Estimates, from a fitted model

For each compound: ML-estimated conduction-band effective mass [free electron masses]; ML-estimated bulk modulus [GPa]
Mg2Ba2Zn2Se5S, 0.409 45.4
Ag3Pd3S7, 0.486 63
zinc nitride (ZnN2), 0.88 80
zirconium titanium selenide (Zr0.08Ti0.92Se2), 0.63 38.7
PdS1.8Se0.2, 0.63 40.3
cesium selenide (CsSe), 0.81 13.7
Eu10Al3Ga3Sn4As18, 0.199 52
gadolinium lanthanum oxide (GdLaO3), 5.5 135
strontium magnesium arsenide (SrMg2As2), 0.408 48.6
yttrium cobalt zinc oxide (YCoZn3O6) (R-3m, rhombohedral), 0.66 161
indium iron copper oxide (InFeCu3O6), 1.83 152
Ga2O (digallium monoxide), 0.257 64
Si2Ag5.7Li0.3O7, 0.68 90
KLuSe2, 0.54 42.0
K6In5As3P4, 0.146 30.6
Cd1.15In1.7Sn0.15O3.88S0.12, 0.217 151